Estimates, from a fitted model

Columns: ML-estimated heat of formation [eV/atom]; ML-estimated bulk modulus [GPa]; ML-estimated Debye temperature [K]
PbBr2(H2O)2: -1.0, 21, 183
MnN3: 0.33, 45, 378
NiCo2Ge: -0.21, 200, 374
SrZrSe3: -1.8, 61, 241
Ba3Hf2O7: -3.6, 140, 416
Ga3AsS6: -0.69, 29, 264
Rh3Au: 0.09, 230, 355
Pr3Ag2H9N2O15: -1.5, 52, 289
CrO8Sr5: -2.9, 90, 382
Pr2Au5Cl21: -1.0, 14, 127
HoCdSi3Rh: -0.62, 120, 361
TaTeCl3 (P2/c, #13): -1.2, 18, 143
K2MgBr4: -2.0, 18, 183
MoBRu: -0.32, 320, 497
Ba3O4: -2.6, 69, 260
Sr3Ge2O7: -2.8, 90, 405
Al2Zn2O5: -2.7, 180, 589
K2Se5: -0.63, 17, 173
Ce9ZrAl12Si18C: -0.56, 90, 366
CsBiF4: -2.6, 29, 191
N2GeO4: -0.54, 21, 287
Rb2PdCl4: -1.6, 14, 163
Nb5Cu11Pd6: -0.17, 180, 310
MgGe2: -0.12, 54, 302